Machine-learning estimates, not calculations

| Compound | System | Functional | Pair binding energy (Ge_Si× + Ge_Si× -> (Ge_Si–Ge_Si)×, positive means attraction) [eV] |
|---|---|---|---|
| beta-silicon carbide | Ge–Ge complex (Ge_Si–Ge_Si) | estimated HSE06 hybrid DFT | -0.06 |